Machine-learning estimates, not calculations

estimated HSE06 run on BN [F-43m], nearest-neighbor pair of Cd substituting for B and a C atom occupying a N site finished: energy gain upon C_N(-1) + Cd_B(0) → C_N–Cd_B(-1) = 0.59 eV
surrogate HSE06 run on 4H-SiC, first-neighbour pair formed by a single Li interstitial and Ge occupying one Si site (remark: shallow levels aren't counted) finished: +1/-1 level, VBM-referenced = 3.13 eV
ML-predicted r2SCAN run on NiSi2, Li_Ni-V_Ni pair, fluorite-type finished: migration energy = 3.24 eV
ML-predicted HSE06 run on germanium, C on the Ge site paired with Te on the Ge site finished: equilibrium binding energy at the valence band's top = -0.21 eV
estimated HSE06 run on fluorite CeO2, nearest-neighbor pair of a cerium interstitial and phosphorus at a cerium site finished: energy released by the reaction P_Ce(+1) + Ce_i(+3) → P_Ce–Ce_i(+4) = 0.77 eV
surrogate HSE06 run on α-quartz SiO2, substitutional Ca on the Si site with P substituting for Si as its nearest neighbour finished: binding energy (positive if they attract) (between neutral defects) = 5.99 eV
ML-predicted HSE06 run on wurtzite GaN, Hf on Ga's site next to Ta on Ga's site (remark: shallow levels aren't counted) finished: +2/+1 charge-state transition energy above the VBM = 2.37 eV
estimated HSE06 run on β-Ga2O3 [C2/m], complex of a Cl interstitial and a K atom at an interstitial site (remark: shallow levels aren't counted) finished: transition level for +2/+1 relative to the VBM = 2.42 eV
ML-HSE06 run on C [Fd-3m], nearest-neighbour configuration of Fe at an interstitial site and B occupying one C site (remark: shallow levels aren't counted) finished: transition level for +1/0 relative to the VBM = 2.05 eV
ML-r2SCAN run on bixbyite In2O3, Ti_i^+2 finished: migration barrier = 1.67 eV
estimated r2SCAN run on TiN, H_N with a neighbouring V_N, rock-salt finished: migration barrier = 2.18 eV
ML-predicted HSE06 run on HfZrO4 [Pc], Be_Zr-Sr_Zr pair, an ordered alloy finished: reaction energy gain for Be_Zr(-1) + Sr_Zr(0) → Be_Zr–Sr_Zr(-1) = 1.84 eV
surrogate HSE06 run on baddeleyite-type HfO2, nitrogen at an interstitial site complexed with vanadium at an interstitial site (remark: shallow levels aren't counted) finished: (-4/-3) transition level above the valence band = 5.52 eV
ML-predicted HSE06 run on fluorite CaF2, nearest-neighbor pair of Zr at a Ca site and a Be atom occupying a Ca site (remark: shallow levels aren't counted) finished: (0/-1) level measured from the valence band maximum = 8.52 eV
ML-predicted HSE06 run on sapphire (Al2O3), Sc-on-Al substitution next to substitutional Cl on the O site (remark: shallow levels aren't counted) finished: E_C − ε(+2/+1) = 7.85 eV
estimated HSE06 run on ZnSe, Sn on interstitial sites carrying total charge +1, zinc-blende finished: migration enthalpy = 0.81 eV